Properties predicted by machine learning for real and hypothetical materials:

Fd-3m TiW(100) [bcc (100)] on P-3m1 MgI2(0001) was studied in ML-r2SCAN+rVV10 with HSE06 band edges (remark: this method failed a lab check), where its φBn equals 0.40 eV. Imma BaAg2(011) on I4/mmm Sr2ZnN2(001) was studied in ML-r2SCAN+rVV10 with HSE06 band edges (remark: this method failed a lab check), where its φBn equals 0.36 eV. Within ML-r2SCAN+rVV10 with HSE06 band edges, Fm-3m Ag(100) deposited on Pnma GeSe(100) (remark: this method failed a lab check) is found to have a φBn of 0.53 eV. Within ML-r2SCAN+rVV10 with HSE06 band edges, P6_3/mmc Ti3Al(0001) deposited on Fm-3m Rb2Te(111) (remark: this method failed a lab check) is found to have a φBn of -0.02 eV. Within ML-r2SCAN+rVV10 with HSE06 band edges, Pm-3m HfIr3(100) deposited on P6_3/mmc BN(0001) (remark: this method failed a lab check) is found to have a φBn of 2.55 eV. Fm-3m LaBi(100) deposited on Pa-3 ZnSe2(100), lattice match 2 was studied in ML-r2SCAN+rVV10 with HSE06 band edges (remark: this method failed a lab check), where its φBn equals 0.92 eV. Im-3m Nb(110) on I-4 Cu2ZnGeTe4(001) was studied in ML-r2SCAN+rVV10 with HSE06 band edges (remark: this method failed a lab check), where its φBn equals 0.11 eV. Within ML-r2SCAN+rVV10 with HSE06 band edges, Fm-3m PtIn2(111) deposited on P4_12_12 SiO2(101) (remark: this method failed a lab check) is found to have a φBn of 3.32 eV. Fm-3m Au(111) on Pnma SrHfO3(010) was studied in ML-r2SCAN+rVV10 with HSE06 band edges (remark: this method failed a lab check), where its φBn equals 3.07 eV. I4/mmm WSi2(110) deposited on Pnma YF3(010) was studied in ML-r2SCAN+rVV10 with HSE06 band edges (remark: this method failed a lab check), where its φBn equals 3.34 eV. Within ML-r2SCAN+rVV10 with HSE06 band edges, Cmcm NiB(110) deposited on R-3m NaInSe2(10-14) (remark: this method failed a lab check) is found to have a φBn of 0.25 eV. P6_3/mmc Ti3Al(0001) deposited on Fm-3m Na2O(111) was studied in ML-r2SCAN+rVV10 with HSE06 band edges (remark: this method failed a lab check), where its φBn equals 2.09 eV.